About these data: all values are estimated by a machine-learned model of the named method and are neither calculated nor measured. Some random noise has been added.

The ML-predicted DFT-HSE06 value of the binding energy (positive if they attract) (between neutral defects) for a missing silicon atom neighboring germanium-site scandium in zinc-blende Si0.5Ge0.5 (F-43m, chemically ordered alloy) is about 3.2 eV.
The ML-predicted DFT-HSE06 functional places the pairing energy (positive if bound) for neutral defects for Au on Si's site next to interstitial W in diamond cubic Si (Fd-3m) at 1.32 eV.
The entry for an Al$_\text{i}$-Br$_\text{Si}$ pair in zinc-blende Si$_{0.5}$Ge$_{0.5}$ (long-range-ordered alloy) records the ML-predicted DFT-HSE06 binding energy (positive if they attract) (between neutral defects) as 2.7 eV.
Based on ML-predicted DFT-HSE06, the association energy (energy released on pairing) for neutral defects for interstitial H next to interstitial Pt in diamond-cubic Ge (Fd-3m) is estimated at about 1.64 eV.
The ML-predicted DFT-HSE06 value of the association energy (neutral pair from neutral constituents, energy released on pairing) for La on Ge's site next to Ni on Ge's site in zinc-blende SiGe (F-43m, an ordered alloy) is about 1.1 eV.
As for the vacancy-centred SeTeV cluster in germanium (Ge), the overall cluster binding energy (all species neutral, positive when more stable than the fully separated parts) with ML-predicted DFT-HSE06 comes out at 4.6 eV.
With the ML-predicted DFT-HSE06 functional, the Eb (energy released on pairing) for neutral pair from neutral constituents for a Co–Sc defect pair (Coᵢ–Sc_Ge) in zinc-blende SiGe (F4̄3m, ordered alloy phase) works out to 2.2 eV.
[ML-predicted DFT-HSE06] The E$_{bind}$ (> 0 is attractive) for neutral pair from neutral constituents for a Ga–Ba defect pair ($\mathrm{Ga_{Ge}}$–$\mathrm{Ba_{Ge}}$) in zincblende Si$_{0.5}$Ge$_{0.5}$ (F$\bar{4}$3m, no. 216, ordered arrangement of the alloy atoms) is about 0.66 eV.
[ML-predicted DFT-HSE06] The Eb (isolated defects minus complex) for neutral defects for the Bi_Si–P_Ge complex in zinc-blende SiGe (F-43m, ordered mixed crystal) is 0.5 eV.
Here the binding energy of the added interstitial for a single N interstitial bound to the dopant-decorated vacancy C3V in diamond-cubic Ge (Fd-3m) (remark: all defects neutral) is given by ML-predicted DFT-HSE06 as 3.79 eV.
For Br on Si's site next to Pd on Si's site in diamond cubic Si (Fd-3m), the complex binding energy (neutral pair from neutral constituents, isolated defects minus complex) at the ML-predicted DFT-HSE06 level of theory is about 2.1 eV.
Turning to a complex of one vacancy and one B on adjoining lattice sites in silicon-I with the Cl_i defect attached (remark: all defects neutral), the ML-predicted DFT-HSE06 interstitial-to-cluster binding energy amounts to 4.4 eV.
